The numbers that follow are not calculations or measurements: all are machine-learned estimates of what the specified method would give. Some random noise has been added.

Going by estimated HSE, the association energy (neutral pair from neutral constituents, isolated defects minus complex) for a phosphorus–chromium defect pair (P_Hf–Cr_i) in m-HfO2 should be 3.5 eV.
The predicted complex binding energy for neutral pair from neutral constituents (> 0 is attractive) for a chlorine-for-oxygen substitution complexed with the oxygen self-interstitial (Cl_O–O_i) in sinoite (Si2N2O), using estimated HSE, is about 4.34 eV.
The estimated HSE prediction for the association energy (positive means attraction) for neutral defects of O on S's site next to interstitial Au in 2H-WS2 (P63/mmc) is 0.34 eV.
We report the estimated HSE binding energy for neutral defects (positive means attraction) for a vacancy of O next to interstitial Sc in anatase TiO2 (I41/amd) as -0.2 eV.
The estimated HSE data give the pairing energy (neutral defects, isolated defects minus complex) for As on Sb's site next to interstitial O in zinc-blende GaSb (F-43m) as 0.17 eV.
Estimated HSE | a nearest-neighbor C_Zr–F_i pair in monoclinic ZrO2 | binding energy (neutral defects, positive = bound) | 0.9 eV
Next is Sb on O's site next to interstitial S in bixbyite In2O3 (Ia-3), where estimated HSE puts the binding energy of the complex for neutral defects (positive if bound) at 1.2 eV.
As for the Ge_In-Au_i associate in bixbyite diindium trioxide, the binding energy E_b (neutral defects, positive means attraction) with estimated HSE comes out at about 0.72 eV.
Question: For the first-neighbour pair formed by an adsorbed chromium atom and the Ca_Mo substitutional defect in MoS2 monolayer, what is the binding energy (cost of moving the two defects far apart, all species neutral) in estimated HSE? Answer: about 2.1 eV.
The estimated HSE result for the binding energy (cost of moving the two defects far apart, all species neutral) of the first-neighbour pair formed by the cobalt-on-Te substitution and the copper adatom in MoTe2 monolayer is 1.6 eV.
